Machine-learning estimates for possibly hypothetical materials (not first-principles results).

ML-DFT (r2SCAN) run on HfCuAl2 (space group P4222) finished: reflectivity at 550 nm = 49.7 %
ML-DFT (r2SCAN) run on Nb2Co2Pt (space group P6_3/mmc) finished: reflectivity at 550 nm = 57.5 %
ML-DFT (r2SCAN) run on MgTiAuRh (space group F-43m) finished: reflectivity at 550 nm = 47.7 %
ML-r2SCAN+rVV10 run on Ba2Bi (space group I4/mmm) finished: reflectivity at 550 nm = 36.3 %
ML-DFT (r2SCAN) run on NbAl2GaNi4 (space group I4/mmm) finished: reflectivity at 550 nm = 51.5 %
ML-DFT (r2SCAN) run on Pt5Al2Sn (space group Pbam) finished: reflectivity at 550 nm = 58.6 %
ML-DFT (r2SCAN) run on Nb2Mg4Zn3 (space group Fmmm) finished: reflectivity at 550 nm = 51.4 %
ML-DFT (r2SCAN) run on Pd6Au3Te (space group P21/m) finished: reflectivity at 550 nm = 58.9 %
ML-DFT (r2SCAN) run on La2MgPd (space group Fm-3m) finished: reflectivity at 550 nm = 55.0 %
ML-DFT (r2SCAN) run on Pt2Al3Si (space group Pmma) finished: reflectivity at 550 nm = 55.4 %
ML-DFT (r2SCAN) run on RbSrCa2Co3Si5 (space group P2_1/m) finished: reflectivity at 550 nm = 40.9 %
ML-DFT (r2SCAN) run on Zn5Ga5Ag13Sn6 (space group I-4m2) finished: reflectivity at 550 nm = 76.8 %